Read every value below as a machine-learned estimate of what the stated method would give, not as a calculation or measurement. Some random noise has been added.

The surrogate HSE06 pairing energy (neutral defects, energy cost of separating the pair) for V_Ti-La_Ti in rutile (titania) is 1.78 eV.
The predicted binding energy Eb for neutral pair from neutral constituents (energy released on pairing) for Mg on B's site next to interstitial Zn in BN (F-43m), using surrogate HSE06, is about 5.6 eV.
For the Nb_Mo substitutional defect and Nb at a site normally held by Mo in adjacent positions in the ML MoS2 lattice, we find the surrogate HSE06 binding energy (separated minus paired, all defects neutral) to be 0.7 eV.
Evaluating the E_b (positive = bound) for neutral defects for a P-for-O substitution complexed with the Co interstitial (P_O–Co_i) in anatase titania with surrogate HSE06 gives 2.35 eV.
In surrogate HSE06, the binding energy E_b (neutral defects, > 0 is attractive) associated with the S-Br pair (SSe–BrSe) in 2H-WSe2 is 0.35 eV.
The surrogate HSE06 number for the binding energy (positive if they attract) (between neutral defects) of S on O's site next to interstitial Ru in alpha-quartz GeO2 (P3121) is 0.2 eV.
The surrogate HSE06 prediction for the binding energy of the complex for neutral defects (> 0 is attractive) of Ag on Si's site next to F on O's site in α-quartz SiO2 (P3221) is about 6.32 eV.
Going by surrogate HSE06, the complex binding energy (positive = bound) for neutral pair from neutral constituents for N_{S}-Fe_{i} in zinc-blende ZnS should be 3.6 eV.
As for Ta at the Si position complexed with Te at the C position (Ta(Si)–Te(C)) in 4H-SiC (P6₃mc), the binding energy (positive if they attract) (between neutral defects) with surrogate HSE06 comes out at about 1.0 eV.
